ML-r²SCAN with hybrid band edges predicts that amorphous La0.6Mg0.4O1.3 on monolayer MoSe2 (remark: a learned potential made the glass; this method failed a lab check) has a conduction-band offset (La₀.₆Mg₀.₄O₁.₃ minus MoSe₂) of 3.25 eV.
ML-r²SCAN with hybrid band edges predicts that the Ge₀.₆Sc₀.₄O₁.₈/GaN heterojunction (remark: a learned potential made the glass; this method failed a lab check) has a conduction-band offset (Ge₀.₆Sc₀.₄O₁.₈ minus GaN) of 1.47 eV.
ML-r²SCAN with hybrid band edges predicts that the Si₀.₇P₀.₃O₂.₁₅/3C-SiC heterojunction (remark: a learned potential made the glass; this method failed a lab check) has a conduction-band offset (Si₀.₇P₀.₃O₂.₁₅ minus 3C-SiC) of 3.79 eV.
ML-r²SCAN with hybrid band edges predicts that the La₀.₈Hf₀.₂O₁.₆/4H-SiC heterojunction (remark: a learned potential made the glass; this method failed a lab check) has a conduction-band offset (La₀.₈Hf₀.₂O₁.₆ minus 4H-SiC) of 0.29 eV.